crystal	space group	functional	VB spin-splitting coefficient α [eV Å]
monoclinic LaPbOS	C2/m	ML-r2SCAN with spin–orbit coupling	0.000
rhombohedral K3Tl3CaF8	R-3m	ML-r2SCAN with spin–orbit coupling	0.000